Estimates from a network trained on simulations for possibly hypothetical materials.

Crystal, Space group, Functional, E_surf [J m⁻²]
BaCaPt2(111) surface, Fmm2, ML-r²SCAN, 0.65
SnZr4O(20-1) surface, C2/c, ML-r²SCAN, 1.58
AgPdCdSiTe4(103) surface, I-4, ML-r²SCAN, 0.33
Sc2CoP(10-2) surface, P2_1/m, ML-r²SCAN, 1.40